Estimates from a network trained on simulations for real and hypothetical materials

Q: What does ML-DFT-HSE06 give for HfGa3CuRh3W3O21 (P-1)?
A: The estimated band gap is 2.29 eV.

Task: estimate the ML-r²SCANh result for BaZrAs2O8 (C2/m).
Answer: formation energy -2.42 eV per atom

Task: estimate the ML-DFT-HSE06 result for Dy2O2CN2(10-10) (P-3m1) (from the bulk band edges) (remark: 4f levels left out).
Answer: ionization potential 6.55 eV

Q: What does ML-DFT-r2SCAN give for Ga2V3Al3O15 (C2)?
A: The electronic permittivity is 3.45.

Task: estimate the ML-r²SCAN+rVV10 result for a neutral sulfur vacancy (V_S) in ZrBi3Ag3S8 (R-3m) (S-rich).
Answer: formation energy 1.83 eV

Q: What does ML-r²SCAN+rVV10 give for the defect chalcopyrite ZnIn2Se4 (100)/rhombohedral InSe (0001) interface (remark: this method failed a lab check)?
A: The work of separation is 0.13 J/m².

Task: estimate the ML-r²SCAN+rVV10 result for CsRb3Cu2P2 (Pm).
Answer: mean electron effective mass 0.42 electron masses

Q: What does ML-r²SCAN with HSE06 band edges give for Ti5Ge3 in contact with Si (100) (remark: this method failed a lab check)?
A: The electron barrier is 0.31 eV.

Q: What does ML-r²SCAN+rVV10 give for bilayer TaFeTe3 (remark: this method failed a lab check)?
A: The work of separation is 0.334 J/m².

Task: estimate the ML-r²SCAN with HSE06 band edges result for Ca in contact with GaN (000-1) (remark: this method failed a lab check).
Answer: electron barrier 0.76 eV

Q: What does ML-r²SCAN, quasi-harmonic to first order give for CrTlRb2F6 (Fm-3m)?
A: The mean linear thermal expansion at 300 K by r2SCAN is 25.3 10⁻⁶/K.

Task: estimate the ML-DFT-r2SCAN result for PbTaZr2LuC3 (P6_3mc).
Answer: formation energy -0.79 eV per atom

Task: estimate the ML-r²SCAN+rVV10 result for amorphous H50Bi50 at 2.073 g/cm³ (remark: a learned potential made the glass).
Answer: Young's modulus 42.5 GPa

Task: estimate the ML-DFT-r2SCAN result for ZnCdS2 (Pna2_1).
Answer: mean lattice thermal conductivity with one isotope of each element at 300 K by the Boltzmann equation in r2SCAN 9.4 W/(m K)

Task: estimate the ML-r²SCAN with HSE06 band edges result for V5Si3 in contact with c-BN (001) (remark: this method failed a lab check).
Answer: electron barrier 3.08 eV

Task: estimate the ML-DFT-r2SCAN result for a-Cu0.72Al0.16B0.12 (remark: a learned potential made the glass; the modulus is about 15% above a fully relaxed glass's).
Answer: Young's modulus 103 GPa